Learned estimates of DFT results (not simulated directly)

## TaV2O10P (No. 85)
ML-r2SCAN+U results
remark: without LO-TO splitting
maximum zone-center phonon frequency (no LO-TO splitting): 1143 cm^-1

## Co4Cs3EuO12 (No. 230)
ML-r2SCAN+U results
remark: without LO-TO splitting
maximum zone-center phonon frequency (no LO-TO splitting): 796 cm^-1

## Li2Na3SbO5 (No. 146)
ML-r2SCAN meta-GGA results
remark: without LO-TO splitting
maximum zone-center phonon frequency (no LO-TO splitting): 684 cm^-1

## Co2Nb4C (No. 227)
ML-r2SCAN meta-GGA results
remark: without LO-TO splitting
maximum zone-center phonon frequency (no LO-TO splitting): 630 cm^-1

## Ga4VAs3O16 (No. 13)
ML-r2SCAN meta-GGA results
remark: without LO-TO splitting
maximum zone-center phonon frequency (no LO-TO splitting): 872 cm^-1

## ordered Mn3Al8.5Ga2.5 (No. 65)
ML-r2SCAN meta-GGA results
remark: without LO-TO splitting
maximum zone-center phonon frequency (no LO-TO splitting): 415 cm^-1

## Ga4CaS7 (No. 31)
ML-r2SCANh results
remark: without LO-TO splitting
maximum zone-center phonon frequency (no LO-TO splitting): 422 cm^-1

## ZnAl4BeSb4O14 (No. 10)
ML-r2SCAN meta-GGA results
remark: without LO-TO splitting
maximum zone-center phonon frequency (no LO-TO splitting): 968 cm^-1